Estimates, from a fitted model

Each compound, then its ML-estimated bulk modulus [GPa]
As7Ge4SrYb: 54
CoSn6: 66
I4Se: 9.8
Bi2.9La0.1Re3O11: 129
F7LiNi2Sr: 71
NiTe4: 50
DyH2.98F0.02: 86
SiV: 176